Machine-learning estimates, not calculations

Compound, System, Functional, Remark, Result
m-HfO2, carbon on the hafnium site next to a fluorine interstitial, surrogate HSE06 hybrid DFT, shallow levels aren't counted, double donor level (+/2+) above Ev 0.37 eV
c-In2O3, gallium on the oxygen site next to a copper interstitial, ML-estimated HSE06 hybrid DFT, shallow levels aren't counted, donor level (0/+) above Ev 2 eV